MoBiO3 / ML-estimated band gap / 0.67 electron-volts
The room-temperature ML-estimated high-frequency dielectric constant for Br2F is approximately 4.11.